## Cs2HgSnTe4 (I-42m)
ML-r2SCAN with spin–orbit coupling results
r2SCAN gap with SOC: 0.8 eV

## monoclinic Bi5O4F7 (C2)
ML-r2SCAN with spin–orbit coupling results
r2SCAN gap with SOC: 3.6 eV

## orthorhombic Sr5TiN4F2 (Amm2)
ML-r2SCAN with spin–orbit coupling results
r2SCAN gap with SOC: 1.7 eV

## cubic strontium orthotellurate (Fm-3m)
ML-r2SCAN with spin–orbit coupling results
r2SCAN gap with SOC: 3.8 eV

## orthorhombic Nb8H17Cl4In3O4Sn (Ima2)
ML-r2SCAN with spin–orbit coupling results
r2SCAN gap with SOC: 0.6 eV

## monoclinic C6H6N2O2S (P2_1/c)
ML-r2SCAN with spin–orbit coupling results
r2SCAN gap with SOC: 3.2 eV

## orthorhombic indium(III) bromide (Pmmn)
ML-r2SCAN with spin–orbit coupling results
r2SCAN gap with SOC: 2.7 eV

## triclinic AuF7 (P-1)
ML-r2SCAN with spin–orbit coupling results
r2SCAN gap with SOC: 1.5 eV